Surrogate-model predictions

At the surrogate r2SCAN+rVV10 level, N-terminated MoN (11−20) with a CuPd (110) overlayer (remark: this method has passed no lab check, and failed one on pairs that react) shows a work of separation of 2.01 J/m².
At the surrogate r2SCAN+rVV10 level, cubic ThN (111)/tetragonal ZnF2 (101) (remark: this method failed a lab check: work of separation) shows a work of separation of 3.32 J/m².
At the surrogate r2SCAN+rVV10 level, orthorhombic SiS2 (010)/tetragonal CaGeN2 (001) shows a work of separation of 0.46 J/m².
At the surrogate r2SCAN+rVV10 level, cubic NaCl (100)/tetragonal BiOCl (001) shows a work of separation of 0.36 J/m².